| formula | space group | method | estimated energy band gap [eV] |
|---|---|---|---|
| Fe₁₃Zn₂Ge₄ | P4̄m2 | ML-r²SCAN | 0.00 |